Co₉Ti₃Ge₁₆B₂O₅₀ [P1]; ML-r²SCAN+U+rVV10; shear modulus 44.1 GPa
Al₃In₃PbS₁₀ [R3̄m]; ML-r²SCAN+rVV10; shear modulus 22.6 GPa
Zr16TlSbC8In6 [Amm2]; ML-DFT-PBEsol; shear modulus 79 GPa
ErPSe [Pnma]; ML-r²SCAN+rVV10; shear modulus 57 GPa
Y₄MgIr₂Cu [R3̄m]; ML-DFT-r2SCAN; shear modulus 32.8 GPa
BaBi4Cu3O12 [Im-3]; ML-DFT-r2SCAN; shear modulus 58 GPa
Hf₁₂Zr₂ZnGa [R3m]; ML-DFT-r2SCAN; shear modulus 54 GPa
Fr2LiTaS4 [Fddd]; ML-r²SCAN+rVV10; shear modulus 6.8 GPa
Hf₁₈Ni₃Ag₂Au [P4mm]; ML-DFT-r2SCAN; shear modulus 58 GPa
Zn₈Pd₃In [P4/mmm]; ML-DFT-r2SCAN; shear modulus 32.1 GPa
TbNiPdRu [P3m1]; ML-DFT-r2SCAN; shear modulus 51 GPa
Y₅Pt₄ [Pnma]; ML-DFT-r2SCAN; shear modulus 24.2 GPa
K₈Al₃Cr₈InS₂₄ [Pmc2₁]; ML-DFT-r2SCAN; shear modulus 19.7 GPa
RhPtZnIn [Pmmm]; ML-DFT-r2SCAN; shear modulus 71 GPa
Mg2Co4NiGe [R-3m]; ML-DFT-r2SCAN; shear modulus 77 GPa
Ru₅ZnAl₆ [Immm]; ML-DFT-r2SCAN; shear modulus 115 GPa
Ag₃Ir₄ [Immm]; ML-DFT-r2SCAN; shear modulus 79 GPa
LaBiMo₃O₁₁ [P1̄]; ML-DFT-r2SCAN; shear modulus 38.6 GPa
Mg₁₄Mn₇Nb₅Ru₁₄W [P31m]; ML-DFT-r2SCAN; shear modulus 66 GPa
Sc2Pd [Pnma]; ML-DFT-r2SCAN; shear modulus 25.2 GPa
Ca4TiO5 [R-3m]; ML-r²SCAN+U; shear modulus 89 GPa
CdPb₂As₂ [R3̄m]; ML-r²SCAN+rVV10; shear modulus 19.7 GPa
Hf3ZnO [Cmcm]; ML-DFT-r2SCAN; shear modulus 93 GPa
Pt₂Y₃Rh₂ [C2/m]; ML-DFT-r2SCAN; shear modulus 37.7 GPa
MgZn₆Ga₈ [R3̄]; ML-DFT-r2SCAN; shear modulus 15.3 GPa
Cu₃SiSeS₃ [Cm]; ML-DFT-r2SCAN; shear modulus 31.0 GPa
Ca₂Cd₃I₁₀ [Cmc2₁]; ML-r²SCAN+rVV10; shear modulus 6.7 GPa
MnZn₈AgIr₅Au₅ [Imm2]; ML-DFT-r2SCAN; shear modulus 52 GPa
Ta₂₄W₇C [Fmmm]; ML-DFT-r2SCAN; shear modulus 77 GPa
Sc₇S₂Te₂ [Cmmm]; ML-r²SCAN+rVV10; shear modulus 43.4 GPa
Au₂MgY₂S₅ [P1]; ML-r²SCAN+rVV10; shear modulus 17.1 GPa
BaPbTeIF [P4/nmm]; ML-DFT-r2SCAN; shear modulus 14.1 GPa